# Machine-learning estimates (not simulated directly)

Formula  Symmetry  System  Functional  Remark  Result
Be(0001) on ZrO2(001) (tetragonal zirconia structure)  -  -  ML-r2SCAN+rVV10 with HSE06 band edges  -  n-type SBH 1.12 eV
monolayer GaSe on Pd(110)  -  -  ML-r2SCAN+rVV10  -  unrelaxed work of separation W_sep 1.24 J m⁻²
In2Na2O6Pd  C2/m  -  ML-HSE  -  estimated E_gap 3.40 eV
SmYS3  Pnma  -  ML-HSE06+D3  -  E_form -2.37 eV/atom
AgO2Sr  P4/mmm  (112)-oriented surface  ML-RPBE  -  RPBE adsorption energy of CO -0.82 eV
B2CaGa2O7  Cmcm  (010)-oriented surface, from the bulk band edges  ML-HSE  -  IP 7.75 eV
C8Na4U3Zr  R-3m  -  ML-HSE  -  estimated E_gap 0.00 eV
ordered Mo3Ge0.5Si0.5  Pm-3  -  ML-r²SCAN  -  bare plasma frequency ω_pl 5.46 eV
antiperovskite K3OI(110)/half-Heusler TiPtSb(110) heterointerface  -  -  ML-r2SCAN+rVV10 with HSE06 band edges  -  valence band offset (K3OI relative to TiPtSb) -0.26 eV
trigonal TiS2(0001)/tetragonal SnO(001)  -  -  ML-r2SCAN+rVV10  this method failed a lab check  work of interfacial separation 0.40 J m⁻²
Ti2TaSe6  C2/m  (20-1) surface  ML-r2SCAN+rVV10  -  electron work function 5.13 eV
α-Ga(111) on tetragonal CuAlS2(101)  -  -  ML-r2SCAN+rVV10 with HSE06 band edges  this method failed a lab check  n-type SBH 1.72 eV
Co4CuGe15Ni2  P-1  -  ML-r²SCAN  -  bare plasma frequency ω_pl 3.14 eV
Mn2NbPt9  P4/mmm  -  ML-r²SCAN  -  G 96 GPa
Al–Nb–O glass (21.5 at.% Al, 13.2 at.% Nb and 65.3 at.% O)  -  -  ML-r2SCAN+rVV10  a learned potential made the glass  ΔE_form -3.05 eV/atom
orthorhombic Y3Ge5(011) on triclinic HfZrO4(110) [baddeleyite (110)]  -  -  ML-r2SCAN+rVV10 with HSE06 band edges  this method failed a lab check  n-type SBH 1.40 eV